Formula; Space group; Method; Modulus of elasticity in shear [GPa]
Ag3CaGeO6Si; Pm; ML-DFT-r2SCAN; 32.2
Al72N24O71Po; Cm; ML-DFT-r2SCAN; 122
ordered Ba0.5Sr0.5Al1.5Ga1.5Pb; Pmm2; ML-r2SCAN+rVV10; 24.9
NaPt2Se3; P63mc; ML-r2SCAN+rVV10; 18.4